Machine-learning estimates, not calculations

When Ta(110) on SrMoO4(001) (scheelite structure) is calculated with estimated r2SCAN+rVV10 (remark: this method failed a lab check: a work of adhesion's change between two substrates), the W_sep is 1.77 J/m2.
When orthorhombic V3B4(001)/face-centered cubic Au(110) is calculated with estimated r2SCAN+rVV10, the W_sep is 3.83 J/m2.